the Si1−xGex (x = 0.90625)/Si1−xGex (x = 0.875) heterojunction, strained to Si0.4375Ge0.5625 (001) was studied in ML-HSE06+SOC (remark: this method failed a lab check), where its hole barrier from Si0.09375Ge0.90625 into Si0.125Ge0.875 equals 0.03 eV.